SiGe–amorphous La0.9Sc0.1O1.5 interface
functional: ML-r²SCAN with hybrid band edges
remark: a learned potential made the glass; this method failed a lab check
electron barrier: 2.2 eV

Cd5SO4 in P3m1, at 300 K
functional: ML-r²SCAN+rVV10
isotopically pure lattice thermal conductivity: 4 W/(m K)

glassy SiLaOxNy (Si:La = 72:28, O:N = 91:9)
functional: an ML model of a learned potential
density: 3.6 g/cm³

CaLu2O4 in Pnma
functional: ML-r²SCANh
energy of formation: -3.7 eV per atom

Rh6SiSb2 in C2/m, no. 12
functional: ML-r2SCAN meta-GGA
plasma frequency: 3.1 eV

SiGe (Ge fraction 0.9375)/Si0.78125Ge0.125Sn0.09375 heterostructure, strained to Si0.75Ge0.25 (001)
functional: ML-HSE06+SOC
remark: this method failed a lab check
electron barrier from the first layer into the second: -0.3 eV

RhP2 in P2_1/c, no. 14, O(P) center
functional: ML-r²SCAN with HSE06 band edges
remark: further charges may be stable
transition level above valence band (+1/0): 0.5 eV

bcc Mo, tantalum dissolved at low concentration
functional: ML-r2SCAN meta-GGA
heat of solution from its element: -0.7 eV

glassy Si0.84Al0.16O1.92
functional: ML-HSE06 hybrid DFT
remark: a learned potential made the glass
estimated gap with tail states: 6.2 eV

β-Al0.75In0.25GaO3/β-AlGaO3 on β-Al0.25In0.25Ga1.5O3(−201)
functional: an ML model of a dielectric-dependent hybrid+SOC
remark: this method failed a lab check
hole barrier from the first layer into the second: 0.2 eV

ruthenium aluminide (110)/single-layer indium monoselenide junction
functional: ML-r²SCAN+rVV10 with HSE06 band edges
remark: this method failed a lab check
electron barrier: 0.8 eV

monolayer TiS3 on Bi(0001)
functional: ML-r²SCAN+rVV10 with HSE06 band edges
remark: this method failed a lab check
electron barrier: 0.2 eV

hexagonal silicon nitride (10-10)/rhombohedral cadmium cyanamide (01-12) interface, lattice match 2
functional: ML-r²SCAN+rVV10
remark: this method failed a lab check
work of separation: 1.9 J/m²

Ti4P3S in P6_3/mmc, no. 194
functional: ML-r2SCAN meta-GGA
estimated band gap: 0.0 eV

orthorhombic Ba3P4 (010)/trigonal SrZn2P2 (0001) heterojunction
functional: ML-r²SCAN+rVV10 with HSE06 band edges
valence offset (film less substrate): 0.0 eV

Zr4Ti2SiC2N12 in P-1, no. 2
functional: ML-HSE06 hybrid DFT
electronic permittivity: 6.9

MnAg4SnPd12 in P-3m1, no. 164
functional: ML-r2SCAN meta-GGA
plasma frequency: 4.4 eV

Ba21B6N20 in P2, no. 3, V(N)^{0} center, μ_N at the N-rich limit
functional: ML-r2SCAN meta-GGA
defect formation energy: 0.3 eV

Y3RuSb6 in Pbcm, no. 57, (101) surface plane
functional: ML-r²SCAN+rVV10
surface energy: 1.0 J/m²

CuGa2Te3 in Immm, no. 71, (013) surface plane
functional: ML-RPBE
adsorption energy of H by RPBE: 0.2 eV

C16H12AgIN2O4S in P-1, no. 2
functional: ML-HSE06 hybrid DFT
estimated band gap: 3.1 eV

BaAl4Te7 in Pc, no. 7
functional: ML-r²SCAN+rVV10
hole mass: 1.2 m_e

ScAl7In8N16 in P2_1/c, no. 14
functional: ML-r²SCANh
remark: without LO-TO splitting
top optical phonon: 782 cm⁻¹

YPd5Ge in P4/mmm, no. 123
functional: ML-r2SCAN meta-GGA
shear modulus: 56 GPa